Q: What does ML-r²SCAN give for amorphous Si94Y6 oxynitride with 10% N (remark: a learned potential made the glass)?
A: The E$_{form}$ is -2.7 eV/atom.

Task: estimate the ML-r²SCAN result for tetragonal CaSc$_2$Si$_2$(112) (space group I4/mmm, No. 139).
Answer: electron work function 3.7 eV

Q: What does ML-r²SCAN+U give for the (100) surface of CoAl4C2O10 (space group P21/c) (from the bulk band edges)?
A: The ionisation energy is 7.0 eV.

Q: What does ML-r²SCAN+rVV10 give for rhombohedral NpTl$_4$In$_2$PbBr$_{12}$ (space group R-3c, No. 167) (calculated at 300 K)?
A: The phonon thermal conductivity of the isotopically pure crystal is 0.26 W/(m·K).

Task: estimate the ML-HSE result for SrBOF3 (space group P21/c).
Answer: high-frequency dielectric constant 2.3

Task: estimate the ML model of the study of a defect (r²SCAN, against HSE06's band edges) result for a nickel interstitial defect in rhombohedral HgGa$_4$Sb$_4$Te (space group R3m, No. 160) (remark: further charges may be stable).
Answer: defect formation energy for a midgap Fermi level, minimized over the allowed atomic chemical potentials 1.8 eV

Q: What does ML-r²SCAN give for orthorhombic Al$_2$B$_3$Te$_{12}$W$_3$ (space group Pca2$_1$, No. 29)?
A: The high-frequency dielectric constant is 11.

Task: estimate the ML-r²SCAN+rVV10 result for Mg(0001) on SnO2(110) (rutile structure) (remark: this method failed a lab check).
Answer: ideal work of separation 2.5 J/m²

Q: What does ML-r²SCAN+rVV10 give for 1L WSi$_2$N$_4$ in contact with Ni(111)?
A: The ideal work of separation (unrelaxed) is 0.5 J/m².

Task: estimate the ML-r²SCAN+rVV10 result for the LaOI bilayer (remark: this method failed a lab check).
Answer: W$_{sep}$ 0.26 J/m²

Task: estimate the ML-SCAN result for SrGd2Se4 (space group Cc).
Answer: estimated band gap 2.0 eV

Q: What does ML-r²SCAN+U+rVV10 give for InCrCl6 (space group C2) (at 300 K)?
A: The phonon thermal conductivity of the isotopically pure crystal is 3.1 W/(m·K).

Q: What does ML-r²SCAN+rVV10 give for non-crystalline Si$_3$B$_{89}$C$_7$N$_1$ (at.%, density 1.938 g/cm³) (remark: a learned potential made the glass)?
A: The elastic modulus (E) is 212 GPa.

Q: What does an ML model of a dielectric-dependent hybrid with spin–orbit coupling give for SrZr0.75Sn0.25O3/PbZrO3 on Sr0.5Pb0.5Zr0.25Hf0.75O3(001) (remark: this method failed a lab check)?
A: The valence band offset E$_v$(first layer) − E$_v$(second layer) is -1.4 eV.

Q: What does ML-r²SCAN give for rhombohedral V$_8$Ag$_3$SbP$_3$H (space group R-3m, No. 166)?
A: The shear modulus of elasticity is 57 GPa.

Task: estimate the ML-HSE result for yttrium replacing tin in tetragonal Cd$_2$SnSiP$_4$ (space group I-4, No. 82) (remark: further charges may be stable).
Answer: (0/+1) CTL above the VBM 0.1 eV